Estimates, from a fitted model

ML-estimated heat conductivity [W/(m K)]:
Ba0.17Sr0.83SnO3 = 3.3
CuPdO2 (copper palladium oxide) = 12
CsNa2H3 (cesium sodium hydride) (#62) = 1.8
Cd0.82Be0.18S = 3.1
RuS1.8Se0.2 = 13
Ti5S4 (titanium sulfide) = 6.3
Ca2PtHfO6 (calcium platinum hafnium oxide) (#12) = 4.0
HfCo2Te3 (hafnium cobalt telluride) = 2.2
PrNiSb3P = 11
AsCl5 (arsenic pentachloride) = 1.3
BaCuAsF = 1.8
SnSe3 = 1.5
Li8TiO6 (lithium titanium oxide) = 4.0
Li12Cl2O13 = 2.8
BaSnSeS6 = 1.0
Ba0.95Nb0.05Al2GeTe6 = 0.58